Surrogate-model predictions

1. I41/amd MoB(001) on Fm-3m PbS(100): ML-r2SCAN+rVV10 (remark: this method failed a lab check: work of separation) work per unit area to separate the interface into two free surfaces 1.35 J/m2
2. Fm-3m ErAs(100) on Fm-3m ErSb(100): ML-r2SCAN+rVV10 work per unit area to separate the interface into two free surfaces 0.92 J/m2
3. Pm-3m LaZn(111) on P63/mmc Ru(0001): ML-r2SCAN+rVV10 work per unit area to separate the interface into two free surfaces 3.33 J/m2
4. Pnma ZrPtGe(001) on P-6m2 WC(11-20): ML-r2SCAN+rVV10 work per unit area to separate the interface into two free surfaces 3.59 J/m2